Estimates, from a fitted model

Columns: ML-estimated mean atomic volume [Å³]; ML-estimated energy of formation [eV per atom]
ScNaH₃, 11.19 -0.50
HgSc₃I₉Br₂, 38.0 -1.28
PbMo₂MgO₇ (P2₁/c), 14.89 -2.10
Li3In6ClO10 (Pnma), 12.47 -1.97
InB₄C₁₄S₁₄I₃ (C2/c), 21.8 0.07
PdRuCo₂, 12.77 0.05
Nd₄Na₂S₇O₂₈, 13.34 -2.37
YbAs2H7CNF8, 11.60 -1.65